Estimates, from a fitted model

For each compound: ML-estimated hardness [GPa]; ML-estimated highest phonon frequency [THz]
Co0.62Rh0.38 (space group Fm-3m) = 1.67 7.23
Hf1 Nb1 Ni1 Os5 Ta1 Ti1 = 10.8 9.29
Zr0.1Y0.9PdSn = 4.71 6.28
Al8 Cd17 Co17 Cr17 Cu8 Ni33 = 3.48 10.1
As2 Be3 = 6.0 18.1
rhenium monocarbide = 19.6 15.9
MnGeIr = 6.6 8.56
Ag5 Si1 = 2.74 6.87
Gd2 O10 Si3 Sr1 = 8.0 30.8
TlFeIr = 3.94 6.29
Cu1 Ge1 Se7 Ti3 = 3.46 9.52
CaTm2Ge2 = 4.18 6.38
Ti0.22Hf0.78C = 28.8 18.8
NbC0.7626B0.1674 = 20.8 21.9
La5Dy3O12 (space group Ia-3d) = 7.1 17.4
Na3 S2 = 0.90 9.04